Q: What does ML-HSE give for a vacancy on the O sublattice (VO) in AgScO2 (space group No. 166) (remark: further charges may be stable)?
A: The (1+/0) level relative to the valence band maximum is 1.64 eV.

Task: estimate the ML-HSE result for a substitutional Sm impurity at the Ca site (SmCa) in SrCa2O3 (space group No. 164) (remark: further charges may be stable; 4f levels left out).
Answer: (1+/0) level relative to the valence band maximum 5.02 eV

Q: What does ML-r2SCAN with HSE06 band edges give for a substitutional Mn impurity at the Zr site (MnZr) in o-zirconium(IV) nitride (remark: further charges may be stable)?
A: The (1+/0) level relative to the valence band maximum is 0.55 eV.

Task: estimate the ML-HSE result for a substitutional Ta impurity at the Th site (TaTh) in thorium tetrachloride (ThCl4) (space group No. 141) (remark: further charges may be stable).
Answer: (1+/0) level relative to the valence band maximum 2.48 eV

Q: What does ML-r2SCAN with HSE06 band edges give for a vacancy on the In sublattice (VIn) in In2SnO5 (space group No. 63) (remark: further charges may be stable)?
A: The (1+/0) level relative to the valence band maximum is 1.43 eV.

Q: What does ML-HSE give for Zr on Y's site in Y3Au3Sb4 (space group I-43d) (remark: further charges may be stable)?
A: The (1+/0) level relative to the valence band maximum is 0.94 eV.

Task: estimate the ML-HSE result for an interstitial H atom (H_{i}) in Be2Te2 (space group No. 12) (remark: further charges may be stable).
Answer: (1+/0) level relative to the valence band maximum 0.68 eV

Q: What does ML-r2SCAN+rVV10 with HSE06 band edges give for Sn on As's site in CaAs (space group P-62m) (remark: further charges may be stable)?
A: The (1+/0) level relative to the valence band maximum is 0.08 eV.